Approximate values: calculated results with some random noise added.

If you need the ΔE (main interface site → interfacial interstitial site) for Cl as an interstitial at the interface of Si on Si0.75Ge0.25(001) (1.66×10¹⁴ per cm²) (remark: the alloy is an ordered stand-in), approximate r²SCAN gives about -0.04 eV.
In this work, the ΔE (interstitial in Si bulk minus main interface site) for the O interstitial at the interface between Ge and the Si(111) substrate (1.95·10¹⁴ at./cm²) at the approximate r²SCAN level is about -0.01 eV.
When S incorporated on the As sublattice at the In0.25Ga0.75As-on-GaAs(001) interface (1.56·10¹⁴ at./cm²) is treated with approximate HSE06, the energy at the As site in bulk In0.25Ga0.75As relative to the main interface site is -0.06 eV.
With exchange and correlation described by approximate r²SCAN, the substitutional impurity energy in the first atomic plane of germanium, referenced to the principal interfacial site for S_Ge at the GaAs/Ge(110) heterointerface (1.46·10¹⁴ at./cm²) (remark: another sort of site lies lower) is about -0.10 eV.
The value we adopt for the approximate HSE06 E(Si site, Si0.75Ge0.25 atomic layer 3) − E(main interface site) of the Si/Si0.75Ge0.25(001) heterostructure with Zn replacing an interfacial Ge or Si atom (1.66·10¹⁴ at./cm²) (remark: the alloy is an ordered stand-in) is about -0.03 eV.
The approximate r²SCAN ΔE (main interface site → interfacial interstitial site) for an interstitial H atom at the GaAs-on-Ge(110) interface (1.46·10¹⁴ at./cm²) (remark: another sort of site lies lower) is about 0.01 eV.
For a substitutional Sc impurity (Al or Ga site) at the Al0.25Ga0.75N/GaN(0001) interface (2.85·10¹⁴ at./cm²), the energy at the Ga site in bulk GaN relative to the main interface site expected from approximate HSE06 is 0.0 eV.
For a substitutional Se impurity (As or P site) at the In0.5Ga0.5P/GaAs(001) interface (1.56·10¹⁴ at./cm²), the energy difference ΔE (P site in the 2nd In0.5Ga0.5P atomic plane minus main interfacial site) expected from approximate r²SCAN is 0.0 eV.
In approximate HSE06, the energy on the N site in the first atomic layer of In0.25Ga0.75N relative to the main interface site associated with P incorporated on the N sublattice at the In0.25Ga0.75N-on-GaN(0001) interface (2.85·10¹⁴ at./cm²) is 0.0 eV.
According to approximate r²SCAN, the energy for Ge-site substitution in the sixth atomic plane of Ge with respect to the main interfacial site for substitutional Al on Ge or Si sites at the Si0.5Ge0.5/Ge(001) interface (1.55·10¹⁴ at./cm²) (remark: the alloy is an ordered stand-in) equals -0.04 eV.
Property: energy at the Al site in bulk Al0.5Ga0.5As relative to the main interface site; system: a substitutional Fe impurity (Al or Ga site) at the Al0.5Ga0.5As/GaAs(001) interface (1.56·10¹⁴ at./cm²); approximate r²SCAN value: about 0.1 eV.
In approximate r²SCAN, the ΔE (interstitial in Si bulk minus main interface site) associated with an interstitial O atom at the Si0.75Ge0.25-on-Si(001) interface (1.69·10¹⁴ at./cm²) (remark: the alloy is an ordered stand-in; a nearly equal site gives another shift) is about 0.0 eV.
For a system consisting of S incorporated on Ge or Si sites at the boundary between the Ge layer and the underlying Si(110) (1.59·10¹⁴ at./cm²), the approximate HSE06 substitutional impurity energy in the first atomic plane of germanium, referenced to the principal interfacial site is about -0.06 eV.
Property: energy difference ΔE (Ga site in the 2nd In0.25Ga0.75As atomic plane minus main interfacial site); system: a substitutional Sn impurity (Ga or In site) at the In0.25Ga0.75As/GaAs(001) interface (1.56·10¹⁴ at./cm²); approximate r²SCAN value: 0.0 eV.
[approximate r²SCAN] The ΔE (main interface site → interfacial interstitial site) for an interstitial Li atom at the Si0.5Ge0.5-on-Si(001) interface (1.69·10¹⁴ at./cm²) (remark: the alloy is an ordered stand-in) is -0.02 eV.
For P incorporated on the N sublattice at the AlN-on-GaN(0001) interface (2.85·10¹⁴ at./cm²), the approximate HSE06 energy with respect to the main interfacial site when substituting for nitrogen in the fourth atomic layer of GaN is -0.04 eV.
